Surrogate-model predictions

Q: What does ML-predicted HSE06 give for N on O's site next to N on O's site in bixbyite Y2O3?
A: The binding energy (positive if they attract) (N_O(-1) + N_O(-1) → N_O–N_O(-2)) is -0.26 eV.

Task: estimate the ML-predicted HSE06 result for the 1NN complex of one Ge atom in place of a host Zn atom with Nb occupying one Zn site in crystalline InGaZnO4, with Ga and Zn ordered in rows.
Answer: binding energy with the Fermi level at the valence band's top -1.54 eV

Task: estimate the estimated HSE06 result for the 1NN complex of the N_O substitutional defect with a vacancy on the Zr sublattice in HfZrO4 (space group Pc) (an ordered alloy).
Answer: charge-conserving binding energy for N_O(-1) + v_Zr(-4) → N_O–v_Zr(-5) -0.67 eV

Task: estimate the ML-HSE06 result for F on O's site next to W on Ga's site in monoclinic Ga2O3.
Answer: energy released by the reaction F_O(+1) + W_Ga(+1) → F_O–W_Ga(+2) -0.49 eV

Task: estimate the ML-predicted HSE06 result for Be on the Hf site paired with the Hf vacancy in monoclinic HfO2.
Answer: association energy for Be_Hf(-2) + v_Hf(0) → Be_Hf–v_Hf(-2) 1.1 eV

Q: What does ML-predicted HSE06 give for interstitial F next to interstitial Li in germanium?
A: The binding energy for E_F pinned at the valence band's top is 0.31 eV.

Task: estimate the surrogate HSE06 result for As on Ga's site next to Y on Ga's site in zinc-blende GaAs.
Answer: neutral-state association energy 0.2 eV

Q: What does ML-estimated HSE06 give for Al on Si's site next to Ta on C's site in 4H-SiC?
A: The complex binding energy, Al_Si(-1) + Ta_C(+2) → Al_Si–Ta_C(+1) is 1.46 eV.

Q: What does ML-HSE06 give for the F_O-Zn_Zr complex in monoclinic ZrO2 (space group P21/c)?
A: The charge-neutral pair binding energy is 4.55 eV.

Task: estimate the ML-predicted HSE06 result for Zr at a site normally held by Si directly beside Ba occupying one Si site in α-quartz SiO2.
Answer: binding energy with pair and constituents neutral 1.15 eV

Task: estimate the ML-estimated HSE06 result for the Cd_Al-Zr_Al complex in wurtzite AlN (space group P63mc).
Answer: defect-pair binding energy for Cd_Al(-1) + Zr_Al(+1) → Cd_Al–Zr_Al(0) 0.64 eV

Task: estimate the ML-HSE06 result for the Ag_Si-Li_i complex in silicon.
Answer: binding energy (attraction positive) for Ag_Si(-2) + Li_i(+1) + e⁻ → Ag_Si–Li_i(-2) 1.22 eV

Task: estimate the surrogate HSE06 result for Cr at an interstitial site and Ge substituting for Si on neighbouring sites in β-Si3N4 (space group P63/m).
Answer: charge-conserving binding energy for Ge_Si(0) + Cr_i(+1) → Ge_Si–Cr_i(+1) 0.25 eV

Q: What does surrogate HSE06 give for a complex of scandium substituting for gallium and a nitrogen interstitial in wurtzite GaN?
A: The binding energy of the pair in charge state -1 is 0.68 eV.

Q: What does ML-HSE06 give for a vacancy left by a missing Ge atom and the Ca_Ge substitutional defect side by side in alpha-quartz GeO2 (space group P3121)?
A: The binding energy for Ca_Ge(-2) + v_Ge(-1) → Ca_Ge–v_Ge(-3) is 1.07 eV.

Q: What does estimated HSE06 give for Li on the Cu sublattice directly beside one Si atom in place of a host Cu atom in cuprite Cu2O?
A: The binding energy (positive if they attract) (Li_Cu(0) + Si_Cu(+1) → Li_Cu–Si_Cu(+1)) is 0.19 eV.

Task: estimate the ML-HSE06 result for a nearest-neighbor pair of an In_Zn substitution and C replacing a Zn atom in wurtzite ZnO.
Answer: binding energy (positive if they attract) (C_Zn(0) + In_Zn(+1) → C_Zn–In_Zn(+1)) 0.49 eV

Task: estimate the surrogate HSE06 result for C occupying one N site and Cl substituting for N side by side in h-BN (space group P63/mmc).
Answer: complex binding energy, C_N(-1) + Cl_N(+2) → C_N–Cl_N(+1) 2.41 eV

Task: estimate the ML-estimated HSE06 result for one C atom in place of a host Si atom and substitutional O on the Ge site on neighbouring sites in SiGe, ordered as zinc blende (the real alloy is random).
Answer: binding energy (positive if they attract) (between neutral defects) 0.86 eV

Q: What does ML-estimated HSE06 give for B at a site normally held by Ti with substitutional N on the O site as its nearest neighbour in rutile TiO2?
A: The energy released by the reaction B_Ti(-1) + N_O(-1) → B_Ti–N_O(-2) is 0.02 eV.

Q: What does estimated HSE06 give for one Ca atom in place of a host In atom immediately neighbouring an extra F atom between lattice sites in bixbyite In2O3 (space group Ia-3)?
A: The binding energy of the complex formed via Ca_In(-1) + F_i(-1) → Ca_In–F_i(-2) is -0.02 eV.

Q: What does ML-estimated HSE06 give for the Ca_Be-V_Be pair in wurtzite BeO?
A: The fixed-charge binding energy for Ca_Be(0) + v_Be(0) → Ca_Be–v_Be(0) is 1.73 eV.

Q: What does ML-predicted HSE06 give for an empty C lattice site adjacent to Sc occupying one C site in cubic diamond (C)?
A: The binding energy (positive if they attract) (Sc_C(-1) + v_C(-1) → Sc_C–v_C(-2)) is 7.33 eV.

Task: estimate the surrogate HSE06 result for La on the Ga sublattice directly beside N at a site normally held by Sb in zinc-blende GaSb.
Answer: binding energy (Fermi level at mid-gap) 0.81 eV